Rough figures, taken from calculations and perturbed at random.

Entry for Li$_{Zn}$–Li$_{Zn}$ in IGZO (InGaZnO$_{4}$) (#10, an ordered alloy) (remark: the host may rearrange around Li_Zn–Li_Zn(+1); a lower state of Li_Zn–Li_Zn(+1) may be missing): approximate HSE pair binding energy (E$_{F}$ at the VBM, energy released on pairing) = 0.3 eV.
For a HfSSe/WS$_{2}$ heterobilayer, approximate r²SCAN+rVV10 with HSE06 band edges gives the CBM of the top layer relative to the bottom layer as -0.86 eV.
When ML GeSe in contact with Rh(100) (remark: the sheet didn't stay whole) is treated with approximate r²SCAN+rVV10, the unrelaxed W$_{sep}$ is about 3.86 J m-2.
For the E$_{mig}$ for 3D diffusion for diffusion of the As$_{P}$-v$_{P}$ complex in indium phosphide (InP) (singly negative), the approximate HSE value is about 2.49 eV.
Approximate HSE E$_{mig}$ for 3D diffusion for Al migration by the interstitial mechanism in SrTiO3 (I4/mcm, tetragonal, charge +3): 0.33 eV.
The table lists the approximate HSE06 (VASP, unrelaxed) dopant segregation energy referenced to the bulk for the Ge-site B impurity in the amorphous overlayer of Ti$_{0.50}$(Si,Ge)0.50/Si$_{0.5}$Ge$_{0.5}$ contact sample #13 (site #3, neighbors Ti ×5, Ge ×1, Si ×1) as -0.8 eV.
Result for Te$_{P}$–S$_{P}$ in gallium phosphide (GaP) (remark: the host may rearrange around S_P–Te_P(0)), approximate HSE level, transition level ε(0/+2) measured down from the CBM: 0.3 eV.
The approximate PBE0 functional places the pair binding energy ((v$_{O}$-v$_{Zr}$)$^{+2}$ formed from v$_{O}^{+2}$ + v$_{Zr}^{0}$, energy released on pairing) for v$_{Zr}$–v$_{O}$ in zirconium silicate (ZrSiO$_{4}$) (#141) (remark: the host may rearrange around v_O–v_Zr(+2); v_O–v_Zr(+2) may not be converged; the host may rearrange around v_Zr(0)) at 2.1 eV.
[approximate HSE] The pair binding energy (neutral pair from neutral constituents, energy released on pairing) for O$_{N}$–C$_{Si}$ in beta-silicon nitride (#176) (remark: the host may rearrange around O_N(0)) is 2.3 eV.
What does approximate r²SCAN give for the bulk-to-interface segregation energy ΔE$_{seg}$ (Al$_{0.25}$Ga$_{0.75}$N bulk reference) of Bi in place of N at the interface of Al0.25Ga0.75N on GaN(0001) (0.95×10¹⁴ per cm²)? -0.4 eV.
Here the bulk-to-interface segregation energy ΔE$_{seg}$ (GaAs bulk reference) for Sc_Ga or Sc_In at the In$_{0.5}$Ga$_{0.5}$P/GaAs(001) interface (0.78×10¹⁴ per cm²) is given by approximate r²SCAN as -0.36 eV.
Question: For a GaGeTe/PbI$_{2}$ heterobilayer, what is the CBM of the top layer relative to the bottom layer in approximate r²SCAN+rVV10 with HSE06 band edges? Answer: 0.55 eV.
The CBM of the second layer relative to the first layer obtained with approximate HSE06 with spin–orbit coupling for the Mg$_{0.1875}$Zn$_{0.8125}$Se–Mg$_{0.125}$Zn$_{0.875}$S heterointerface grown on Zn$_{0.6875}$Cd$_{0.3125}$S(001) is -0.1 eV.
For a system consisting of Sn_Ga or Sn_In at the In$_{0.5}$Ga$_{0.5}$As/InP(001) interface (1.43×10¹⁴ per cm²), the approximate r²SCAN solute energy within In$_{0.5}$Ga$_{0.5}$As referenced to that within InP is -0.27 eV.
For Pm-3m RbAu(110) on P-4m2 InGaSb2(100) [zincblende (110)], the VBM of the film relative to the substrate expected from approximate r²SCAN+rVV10 with HSE06 band edges is about 0.0 eV.
